compound  space group  system  method  result
La4Y3MgSi7  R-3m  (01-12) surface  ML-r²SCAN  work function φ 3.18 eV
monoclinic Ca4Cd3Ni9O16  P2_1, #4  -  ML-r²SCAN  formation energy per atom -1.67 eV per atom